76TeO2–11.7Na2O–12.3BaO glass (mol%) was studied in ML-r²SCAN with HSE06's shift (remark: a learned potential made the glass; this method failed a lab check), where its estimated Tauc band gap equals 3.69 eV.
Within ML-r²SCAN, the V_{Ge}⁰ defect in tetragonal Mg2Ir5GeB2 (P4/mbm) (Ge-rich) is found to have a defect formation energy of 1.69 eV.
Within ML-r²SCAN+rVV10, 45In2O3–21.7ZrO2–23.3SnO2–10.1Ga2O3 glass (mol%) (remark: a learned potential made the glass) is found to have a mass density ρm of 6.43 g/cc.
largely disordered Y3Ni on amorphous HfO2 with 2 O/nm² between them was studied in ML-r²SCAN (remark: a learned potential made the glass; this method failed a lab check), where its effective work function equals 3.37 eV.